Calculated results with some random noise added

Formula & Symmetry & Case & Functional & Result \\
\hline
YF3 & Pnma & Zn migration by the interstitial mechanism, orthorhombic, charge +2 & approximate r2SCAN & long-range migration barrier (along [0 1 0]) 1.08 eV \\
quartz-type GeO2 & - & N_O-H_i complex & approximate HSE06 & energy of the +1/0 transition above the valence band top 1.39 eV \\
polar orthorhombic HfO2 & - & interstitial P, q = +5 & approximate r2SCAN & activation energy for migration (along [0 0 1]) 1.58 eV \\
rhombohedral LaAlO3 & R-3c & F_O substitution paired with a Mg_Al substitution & approximate HSE06 & +1/0 transition level relative to the CBM (downward) 5.32 eV \\
β-Si3N4 & - & B-on-Si substitution paired with substitutional P on the Si site at nearest-neighbour distance & approximate HSE06 & location of ε(+1/0) above the valence band edge 0.52 eV \\
Si2N2O & Cmc21 & O vacancy in the first coordination shell of B at a site normally held by Si & approximate HSE06 & binding energy (positive if they attract) (B_Si(-1) + v_O(0) → B_Si–v_O(-1)) 0.01 eV \\
monoclinic ZrO2 & P21/c & O vacancy beside substitutional Al on the Zr sublattice & approximate HSE06 & binding energy (positive if they attract) (between neutral defects) 3.64 eV \\
β-Ga2O3 & C2/m & Zr at a site normally held by Ga in the first coordination shell of Li substituting for Ga & approximate HSE06 & distance of the 0/-1 level below the conduction band 3.13 eV \\
α-Al2O3 & - & complex of a N_O substitution and substitutional N on the O sublattice & approximate HSE06 & energy of the +2/+1 transition above the valence band top 2.05 eV \\
MgO & Fm-3m & vacant O site and substitutional N on the O site side by side & approximate HSE06 & transition level above valence band (+1/0) 3.24 eV \\
Hf0.5Zr0.5O2 in hafnia's polar orthorhombic form, with Hf and Zr in alternate (001) planes & - & complex of an Al_Hf substitution and a W atom occupying a Hf site & approximate HSE06 & binding energy (positive if they attract) (Al_Hf(-1) + W_Hf(+2) → Al_Hf–W_Hf(+1)) 0.61 eV \\
zinc-blende InP & F-43m & Mg on In's site next to interstitial H & approximate HSE06 & binding energy with the Fermi level at the conduction band's bottom 0.44 eV \\